# Approximate values from a learned model for possibly hypothetical materials (not calculations)

Mg2Pd3Ga (P4/mmm, no. 123) by ML-DFT-r2SCAN → plasma frequency along the direction where it is lowest 6.15 eV
La7CoSi14Sn9Te2Pd8 (Cmmm, no. 65) by ML-DFT-r2SCAN → plasma frequency along the direction where it is lowest 1.53 eV
Ca6B4MoIrRh (P-4m2, no. 115) by ML-r2SCAN+rVV10 → plasma frequency along the direction where it is lowest 1.38 eV
Ir6P5Al (Immm, no. 71) by ML-DFT-r2SCAN → plasma frequency along the direction where it is lowest 2.90 eV
Th3Sn2B9Rh6 (Cmcm, no. 63) by ML-DFT-r2SCAN → plasma frequency along the direction where it is lowest 1.59 eV
C14 ReBe2 by ML-DFT-r2SCAN → plasma frequency along the direction where it is lowest 4.30 eV
Mg2Co3Al5 (Cmc2_1, no. 36) by ML-DFT-r2SCAN → plasma frequency along the direction where it is lowest 1.68 eV
Hf3B8Sn (R3m, no. 160) by ML-DFT-r2SCAN → plasma frequency along the direction where it is lowest 3.26 eV
ZrAsTe (Immm, no. 71) by ML-r2SCAN+rVV10 → plasma frequency along the direction where it is lowest 0.92 eV
Co2Pd6Pt (C2/m, no. 12) by ML-DFT-r2SCAN → plasma frequency along the direction where it is lowest 4.40 eV
Mo2Zn (I4/mmm, no. 139) by ML-DFT-r2SCAN → plasma frequency along the direction where it is lowest 3.82 eV
Y4IrInGe4 (C2/m, no. 12) by ML-DFT-r2SCAN → plasma frequency along the direction where it is lowest 1.52 eV